Estimates for ideal, clean interfaces

compound  theory  remark  result
P63/mmc Ti3AlC2(0001) on Pnma BaCl2(001)  ML-estimated r2SCAN+rVV10  this method failed a lab check: work of separation  interface separation energy 0.94 J/m2
film of La$_2$O$_2$Se(0001) on KErS$_2$(0001)  ML-estimated r2SCAN+rVV10  -  interface separation energy 0.27 J/m2
film of ScPd$_3$(110) on NbP(001)  ML-estimated r2SCAN+rVV10  -  interface separation energy 3.89 J/m2
film of CuMnAs(001) on ZrGe(110)  ML-estimated r2SCAN+rVV10  -  interface separation energy 2.77 J/m2
K(110) bonded to Ti-terminated Ti$_3$AlC$_2$(0001) (312 MAX type)  ML-estimated r2SCAN+rVV10  this method has passed no lab check, and failed one on pairs that react  work of interfacial separation per unit area 0.85 J/m2
Fm-3m ZrO2(110) on P-3m1 Pr2O2S(0001)  ML-estimated r2SCAN+rVV10  -  interface separation energy 1.6 J/m2
film of TiAlN$_2$(001) [rock salt (100)] on YCu$_5$(10-10)  ML-estimated r2SCAN+rVV10  -  interface separation energy 2.19 J/m2
P42/mnm MoO2(101) on Pnma Nb2C(100)  ML-estimated r2SCAN+rVV10  -  interface separation energy 3.75 J/m2